Estimates for ideal, clean interfaces

HoTl(110) with a HoRh(111) overlayer; ML-r²SCAN+rVV10; separation work 2.7 J/m²
Rh(100) with a FeAl3Si2(100) overlayer; ML-r²SCAN+rVV10; separation work 5 J/m²
TaN(10-11) (P-6m2) with an IrSi(010) overlayer; ML-r²SCAN+rVV10; separation work 4.2 J/m²
Au(111)/MgAl2O4(001) interface; ML-r²SCAN+rVV10 (remark: this method failed a lab check: a work of adhesion's change between two substrates); ideal work of separation (W_sep) 0.7 J/m²